Formula & Method & Remark & Ideal work of separation (W_sep) [J/m²] \\
\hline
HoRh(100)/LaTe(100) interface & ML-r2SCAN+rVV10 & this method failed a lab check & 2.39 \\
CdBr2(0001) [4H polytype]/Lu2O3(110) interface & ML-r2SCAN+rVV10 & this method failed a lab check & 0.33 \\
RuAl2(001)/hexagonal CuI(10-10) interface & ML-r2SCAN+rVV10 & this method failed a lab check & 1.10 \\
ZnPdF6(0001)/CuSbS2(001) interface & ML-r2SCAN+rVV10 & this method failed a lab check & 1.20 \\
P6/mmm SrPd5(10-10) on P42/mnm GeO2(110) & ML-r2SCAN+rVV10 & this method failed a lab check & 1.59 \\
TiC(100)/Cu2CdGeTe4(001) interface & ML-r2SCAN+rVV10 & this method failed a lab check & 0.80 \\
TiTe2(0001)/Mn2Au(110) interface & ML-r2SCAN+rVV10 & this method failed a lab check & 1.11 \\
trigonal Pr2O3(0001)/ZrSiO4(100) interface & ML-r2SCAN+rVV10 & this method failed a lab check & 1.88 \\